Surrogate-model predictions

Task: estimate the ML-HSE06 result for In at a W site paired with a V_W vacancy in 2H-WS2 in P63/mmc.
Answer: pair binding energy at total charge -1 0.98 eV